cubic NiRhPtSn (F-43m) by ML-r2SCAN meta-GGA -> optical reflectivity R at 633 nm 53 %
Ni6Cu5Si (Immm) by ML-r2SCAN meta-GGA -> optical reflectivity R at 633 nm 64 %